Rough figures, taken from calculations and perturbed at random

4H-SiC (P6₃mc), antisite silicon on the carbon sublattice paired with magnesium at the silicon position (SiC–MgSi) by approximate HSE06 → E_bind for (Mg_Si–Si_C)′′ formed from Mg_Si′′ + Si_C× (positive = bound) -0.33 eV
α-Al2O3 (R-3c), C on O's site next to Y on Al's site by approximate HSE06 → E_bind for (C_O–Y_Al)••• formed from C_O••• + Y_Al× (positive = bound) 1.04 eV
Si, tellurium-vacancy complex (VSi–TeSi) by approximate HSE06 (remark: the host may rearrange around v_Si(-2)) → E_bind for (Te_Si–Va_Si)′′ formed from Te_Si× + Va_Si′′ (positive = bound) 2.65 eV